Estimated by a model fitted to DFT

Calculations on the complex formed by magnesium on the hafnium site and arsenic on the zirconium site in HfZrO$_{4}$ (#7) (long-range-ordered alloy) with estimated HSE06 yield a binding energy (positive if they attract) (As_Zr(+1) + Mg_Hf(0) → As_Zr–Mg_Hf(+1)) of 0.74 eV.
With ML-HSE06, we obtain for the complex formed by lanthanum on the zinc site and gallium on the zinc site in InGaZnO$_{4}$ (#10) (long-range-ordered alloy) a binding energy (positive if they attract) (Fermi level at mid-gap) of -0.26 eV.
Calculations on the complex formed by a copper interstitial and gallium on the silicon site in zincblende SiGe (long-range-ordered alloy) with ML-predicted HSE06 yield a binding energy (positive if they attract) (Ga_Si(-1) + Cu_i(+1) → Ga_Si–Cu_i(0)) of 0.48 eV.
Calculations on the complex formed by a nickel interstitial and fluorine on the oxygen site in beta-Ga$_{2}$O$_{3}$ (#12) with ML-HSE06 yield a binding energy (positive if they attract) (F_O(+1) + Ni_i(+2) → F_O–Ni_i(+3)) of -0.88 eV.
With ML-estimated HSE06, we obtain for Mg on Y's site next to Si on Y's site in cubic Y2O3 (Ia-3) a binding energy (positive if they attract) (Mg_Y(0) + Si_Y(+1) → Mg_Y–Si_Y(+1)) of 0.8 eV.
With ML-estimated HSE06, we obtain for the complex formed by hafnium on the beryllium site and hafnium on the beryllium site in bromellite (BeO) a binding energy (positive if they attract) (Hf_Be(-2) + Hf_Be(0) → Hf_Be–Hf_Be(-2)) of 2.62 eV.
Calculations on Al on Ga's site next to B on Ga's site in zinc-blende GaAs (F-43m) with ML-estimated HSE06 yield a binding energy (positive if they attract) (between neutral defects) of -0.02 eV.
With ML-HSE06, we obtain for Be on Ge's site next to Mg on Ge's site in alpha-quartz GeO2 (P3121) a binding energy (positive if they attract) (between neutral defects) of 2.06 eV.
With ML-estimated HSE06, we obtain for the complex formed by sodium on the zirconium site and calcium on the zirconium site in baddeleyite (ZrO$_{2}$) a binding energy (positive if they attract) (Ca_Zr(0) + Na_Zr(+1) → Ca_Zr–Na_Zr(+1)) of 1.03 eV.
Calculations on the complex formed by tantalum on the silicon site and lanthanum on the silicon site in β-Si$_{3}$N$_{4}$ with estimated HSE06 yield a binding energy (positive if they attract) (La_Si(+1) + Ta_Si(+1) → La_Si–Ta_Si(+2)) of 0.2 eV.
With ML-estimated HSE06, we obtain for the complex formed by antimony on the magnesium site and beryllium on the magnesium site in B1 MgO a binding energy (positive if they attract) (between neutral defects) of 0.75 eV.
With estimated HSE06, we obtain for the complex formed by sulfur on the oxygen site and copper on the indium site in bixbyite In$_{2}$O$_{3}$ a binding energy (positive if they attract) (Cu_In(0) + S_O(+6) → Cu_In–S_O(+6)) of 3.52 eV.
With ML-predicted HSE06, we obtain for the complex formed by a vanadium interstitial and a lithium interstitial in 2H-MoS$_{2}$ (#194) a binding energy (positive if they attract) (Fermi level at the conduction band's bottom) of 0.33 eV.
Calculations on Au on C's site next to interstitial N in 4H-SiC (P63mc) with estimated HSE06 yield a binding energy (positive if they attract) (Fermi level at the valence band's top) of 0.65 eV.
Calculations on the complex formed by an aluminum monovacancy and lithium on the aluminum site in corundum (Al$_{2}$O$_{3}$) with estimated HSE06 yield a binding energy (positive if they attract) (Li_Al(+1) + v_Al(+1) → Li_Al–v_Al(+2)) of 1.08 eV.
Calculations on the complex formed by a fluorine interstitial and a substitutional boron atom in diamond (C) with ML-HSE06 yield a binding energy (positive if they attract) (B_C(-1) + F_i(-1) → B_C–F_i(-2)) of -1.4 eV.
Calculations on C on W's site next to Ge on W's site in 2H-WS2 (P63/mmc) with estimated HSE06 yield a binding energy (positive if they attract) (C_W(0) + Ge_W(0) → C_W–Ge_W(0)) of 0.32 eV.
Calculations on the complex formed by a substitutional sulfur atom and a substitutional magnesium atom in diamond cubic Si (#227) with ML-HSE06 yield a binding energy (positive if they attract) (Fermi level at the valence band's top) of 1.77 eV.
Calculations on the complex formed by iodine on the oxygen site and carbon on the cerium site in ceria (CeO$_{2}$) with ML-HSE06 yield a binding energy (positive if they attract) (C_Ce(0) + I_O(+1) → C_Ce–I_O(+1)) of 2.43 eV.
With ML-predicted HSE06, we obtain for the complex formed by a lithium interstitial and gallium on the zinc site in zincblende ZnSe a binding energy (positive if they attract) (Fermi level at the conduction band's bottom) of 0.66 eV.
Calculations on the complex formed by rhenium on the gallium site and manganese on the gallium site in α-GaN with surrogate HSE06 yield a binding energy (positive if they attract) (between neutral defects) of 1.88 eV.
With ML-HSE06, we obtain for the complex formed by oxygen on the phosphorus site and arsenic on the indium site in ZB InP a binding energy (positive if they attract) (As_In(0) + O_P(0) + e⁻ → As_In–O_P(-1)) of 1.22 eV.
With ML-predicted HSE06, we obtain for Lu on Cu's site next to interstitial Ni in Cu2O (Pn-3m) a binding energy (positive if they attract) (Fermi level at mid-gap) of 0.14 eV.
With ML-HSE06, we obtain for C on Hf's site next to interstitial Cu in monoclinic HfO2 (P21/c) a binding energy (positive if they attract) (C_Hf(0) + Cu_i(+2) → C_Hf–Cu_i(+2)) of 1.66 eV.
Calculations on Na on Sn's site next to interstitial Sn in α-SnO (P4/nmm) with estimated HSE06 yield a binding energy (positive if they attract) (Fermi level at the conduction band's bottom) of 0.96 eV.
Calculations on the complex formed by magnesium on the silicon site and boron on the silicon site in HfSiO$_{4}$ (#141) with ML-estimated HSE06 yield a binding energy (positive if they attract) (B_Si(-1) + Mg_Si(0) → B_Si–Mg_Si(-1)) of 1.1 eV.
With ML-estimated HSE06, we obtain for the complex formed by a chlorine interstitial and a carbon interstitial in cubic BAs (#216) a binding energy (positive if they attract) (C_i(0) + Cl_i(-1) → C_i–Cl_i(-1)) of 1.08 eV.
Calculations on the complex formed by a copper interstitial and phosphorus on the oxygen site in C-type Sc$_{2}$O$_{3}$ with ML-HSE06 yield a binding energy (positive if they attract) (P_O(+5) + Cu_i(+1) → P_O–Cu_i(+6)) of -0.35 eV.
With ML-predicted HSE06, we obtain for the complex formed by a nitrogen interstitial and germanium on the silicon site in low quartz (SiO$_{2}$) a binding energy (positive if they attract) (Fermi level at the valence band's top) of 0.15 eV.
Calculations on the complex formed by tantalum on the zinc site and chlorine on the oxygen site in B4 ZnO with ML-estimated HSE06 yield a binding energy (positive if they attract) (Cl_O(+1) + Ta_Zn(+3) → Cl_O–Ta_Zn(+4)) of -1.61 eV.
Calculations on a gallium divacancy in CuAu-type InGaAs$_{2}$ (long-range-ordered alloy) with estimated HSE06 yield a binding energy (positive if they attract) (v_Ga(-1) + v_Ga(-1) + h⁺ → v_Ga–v_Ga(-1)) of 0.79 eV.
Calculations on the complex formed by sulfur on the oxygen site and fluorine on the oxygen site in hexagonal La$_{2}$O$_{3}$ (#164) with ML-HSE06 yield a binding energy (positive if they attract) (F_O(+1) + S_O(+4) → F_O–S_O(+5)) of -0.36 eV.